Machine-learning estimates, not calculations

ML-estimated r2SCAN+rVV10 run on Ni(001) on Si-ended Ti3SiC2(0001) (312 MAX structure) (remark: this method has passed no lab check, and failed one on pairs that react) finished: ideal work of separation (W_sep) = 5.14 J/m2
ML-estimated r2SCAN+rVV10 run on Pm-3m YMg(100) on Pm-3n Nb3Ge(111) finished: separation work = 2.83 J/m2
ML-estimated r2SCAN+rVV10 run on orthorhombic Fe₃Al₂Si₄(001) on top of wurtzite-stannite Cu₂MgSiS₄(010) (remark: this method failed a lab check: work of separation) finished: separation work = 1.62 J/m2
ML-estimated r2SCAN+rVV10 run on P42/nmc ZrO2(001) on P4/mbm KAlF4(001) finished: separation work = 0.18 J/m2